the monoclinic ZrV2O6 (010) surface (space group Cm) was studied in ML-r2SCAN+rVV10, where its E_vac − E_VBM equals 5.09 eV.
The Sr_Nb + Nb_Sr antisite pair in monoclinic Sr4Nb2O9 (space group P21/c) (charge: 0) was studied in ML-DFT (r2SCAN), where its defect formation energy E_form of a closely spaced antisite pair equals 2.99 eV.
the InAlN (In fraction 0.125)/InGaN (In fraction 0.125) heterojunction, (10−10) orientation, at the in-plane lattice constant of GaN was studied in ML-HSE06 + SOC (remark: this method failed a lab check), where its valence band offset ΔE_v (positive if lower in In0.125Ga0.875N) equals -0.56 eV.
F-43m GaP(110) with a Pm-3m SrHg(100) overlayer, fit 2 was studied in ML-r2SCAN+rVV10 (remark: this method failed a lab check), where its work of separation equals 1.33 J m⁻².